# Neural-network predictions for materials that may not exist

Compound	Symmetry	Functional	Phonon zero-point energy EZP [meV atom⁻¹]
NbScNi₂O₆	#4	ML-r²SCAN+U	67
Cu₁₅Cd₂SeO₁₇	#123	ML-DFT-r2SCAN	58
CoCaP₄S₁₂	#15	ML-r²SCAN+U	50
CuCaF₅	#15	ML-DFT-r2SCAN	52
Hg₇Ag₆SrF₂₂	#15	ML-DFT-r2SCAN	33
NbCs₄P₃Se₉O₃	#2	ML-DFT-r2SCAN	39
CdZn₂BeSe₂S₂	#188	ML-DFT-r2SCAN	39
Si₈GePtC₁₀	#82	ML-DFT-r2SCAN	103